| Crystal | Space group | Case | Theory | Remark | Result |
|---|---|---|---|---|---|
| (001)-oriented BaYFe2O5 surface | P4/mmm, no. 123 | from the bulk band edges | ML-HSE | - | IP 2.4 eV |
| Hf16ScTi7N8 | P3m1, no. 156 | - | ML-r²SCAN | - | average linear thermal expansion coefficient at 300 K 6 ×10⁻⁶ K⁻¹ |
| monolayer WSSe (Se side down) on a Sb(01-12) electrode | - | - | ML-r2SCAN+rVV10 with HSE06 band edges | this method failed a lab check | barrier height Φ_Bn 0.9 eV |
| In3GaCoIO11 | C2/c, no. 15 | - | ML-GW (G₀W₀@r2SCAN) | - | estimated band gap E_g 2.1 eV |